# Predictions of a model fitted to DFT for possibly hypothetical materials

[ML-r2SCAN] NbIrTe5 (space group Cmcm): direction-averaged coefficient of linear thermal expansion (CLTE) at room temperature = 13 10⁻⁶/K
[ML-r2SCAN] NaBiSnO4 (001) surface (space group P21/c): ionization energy = 5.1 eV
[ML-DD-r2SCANH with spin-orbit coupling] K2Ti2S5 (space group C2/c): estimated band gap = 2.4 eV
[ML-r2SCAN] Ag3Sn4 (space group C2/m): shear modulus of elasticity = 17 GPa
[ML-r2SCAN] BeAl2GeN4 (space group P21) (remark: without LO-TO splitting): ω_max(Γ) = 824 cm⁻¹
[ML-r2SCAN+U] BaCo2(NbO4)2 (space group R-3), neutral vacant oxygen site, in the oxygen-rich limit: defect formation enthalpy ΔHf = 5.5 eV
[ML-r2SCAN] ScNiIrSn (space group F-43m), Ir–Sc exchange defect, charge: 0: energy required to interchange two atoms on nearby lattice sites = 2.6 eV
[ML-r2SCAN] amorphous HfO2 covered by InW (remark: a learned potential made the glass; this method failed a lab check): effective gate work function φm,eff = 4.0 eV
[ML-r2SCAN+rVV10] a-Ta14.1La9.9B5.3P3.6O67.1 (remark: a learned potential made the glass): ΔEf = -3.2 eV per atom
[ML-r2SCAN+rVV10] Al16O23 (space group Pnnm): bulk modulus B = 175 GPa
[ML-r2SCAN] Ca3Al4Cr3GeO15 (space group Cm): hole effective mass = 15 m₀
[ML-r2SCAN] Sr6ScGa(BO3)6 (space group Pmma): isotopically pure average lattice thermal conductivity at room temperature (r2SCAN, BTE) = 2.2 W m-1 K-1